* orthorhombic BaBiBF$_{10}$(121) slab (space group Pnma): ML-r2SCAN+D4 ionization energy 9.94 eV
* monoclinic TlRbTeSe$_4$(001) slab (space group Cm): ML-r2SCAN+rVV10 ionization energy 4.21 eV
* orthorhombic cesium magnesium selenide Cs$_2$Mg$_3$Se$_4$(001) slab (space group Ibam): ML-r2SCAN+rVV10 ionization energy 3.29 eV
* NASICON NaSn$_2$P$_3$O$_{12}$(01$\bar{1}$2) slab (space group R$\bar{3}$c): ML-r2SCAN ionization energy 7.70 eV
* monoclinic In$_7$BeY$_2$SiN$_{11}$(010) slab (space group Cc): ML-r2SCAN ionization energy 4.46 eV
* BiSb2Se5 (space group Pnnm), (221) surface: ML-r2SCAN+rVV10 ionization energy 5.32 eV
* tetragonal SrTe$_2$S(100) slab (space group P$\bar{4}$2$_1$m): ML-r2SCAN ionization energy 5.44 eV
* trigonal lithium protactinium copper sulfide LiPaCu$_2$S$_4$(0001) slab (space group P3m1): ML-r2SCAN ionization energy 4.78 eV
* monoclinic LuKGeSe$_3$(10$\bar{1}$) slab (space group P2$_1$/m): ML-r2SCAN+rVV10 ionization energy 4.16 eV
* LaLuSc2O6 (space group Pmc21), (010) surface: ML-r2SCAN ionization energy 5.50 eV
* monoclinic Ac$_4$Si$_4$O$_{13}$(100) slab (space group P2$_1$): ML-r2SCAN ionization energy 4.51 eV
* trigonal Ba$_3$Sb$_2$Se$_8$(10$\bar{1}$1) slab (space group P$\bar{3}$m1): ML-r2SCAN ionization energy 5.05 eV
* tetragonal MgCu$_2$CS$_4$(001) slab (space group I$\bar{4}$2m): ML-r2SCAN ionization energy 5.14 eV
* MnO2 (space group I4/m), (110) surface: ML-r2SCAN+U ionization energy 7.66 eV
* monoclinic cesium lanthanum fluoride Cs$_2$LaF$_5$(100) slab (space group P2$_1$/c): ML-r2SCAN+rVV10 ionization energy 6.59 eV
* monoclinic NaBTeO$_5$(110) slab (space group P2$_1$/c): ML-r2SCAN ionization energy 6.60 eV
* tetragonal MoBe$_3$S$_2$O$_{12}$(100) slab (space group I$\bar{4}$): ML-r2SCAN ionization energy 8.35 eV
* rhombohedral thallium gallium aluminum chloride TlGaAl$_2$Cl$_8$(11$\bar{2}$0) slab (space group R$\bar{3}$m): ML-r2SCAN+rVV10 ionization energy 7.32 eV
* cubic LiInSe$_2$ (lithium indium selenide) (space group Fd$\bar{3}$m), (100) facet: ML-r2SCAN+rVV10 ionization energy 5.67 eV
* RbLaS2 (space group R-3m), (10-14) surface: ML-r2SCAN ionization energy 4.76 eV
* monoclinic manganese scandium sulfide MnSc$_2$S$_4$(11$\bar{3}$) slab (space group C2/m): ML-r2SCAN ionization energy 5.47 eV
* orthorhombic BiO(IO$_3$) (bismuth oxyiodate) (space group Pca2$_1$), (010) facet: ML-r2SCAN+rVV10 ionization energy 6.39 eV
* rhombohedral Al$_{12}$MgRa$_7$O$_{24}$Se$_2$(11$\bar{2}$0) slab (space group R3m): ML-r2SCAN ionization energy 3.84 eV
* triclinic Na$_2$LiP$_3$O$_9$·4H$_2$O(01$\bar{1}$) slab (space group P$\bar{1}$): ML-r2SCAN+rVV10 ionization energy 7.17 eV
* monoclinic scandium protactinium tantalum nitride ScPa$_2$TaN$_6$(10$\bar{1}$) slab (space group P2$_1$/c): ML-r2SCAN ionization energy 4.70 eV
* BaHfBiAsO6 (space group R3m), (11-20) surface: ML-r2SCAN ionization energy 5.58 eV
* monoclinic radium gallium oxide Ra$_8$Ga$_8$O$_{19}$(20$\bar{1}$) slab (space group C2/m): ML-r2SCAN ionization energy 3.37 eV
* orthorhombic Ag$_3$NaKFrP$_2$(230) slab (space group Pmn2$_1$): ML-r2SCAN+rVV10 ionization energy 2.85 eV
* monoclinic MgCsSbTe$_3$(10$\bar{1}$) slab (space group P2$_1$/m): ML-r2SCAN+rVV10 ionization energy 3.84 eV
* cubic manganese titanium telluride Mn$_3$TiTe$_4$(100) slab (space group P$\bar{4}$3m): ML-r2SCAN ionization energy 5.09 eV
* trigonal cesium silver sulfide CsAg$_3$S$_2$(10$\bar{1}$1) slab (space group P$\bar{3}$m1): ML-r2SCAN+rVV10 ionization energy 4.57 eV
* orthorhombic calcium cadmium selenide Ca$_2$CdSe$_3$(100) slab (space group Fdd2): ML-r2SCAN ionization energy 5.63 eV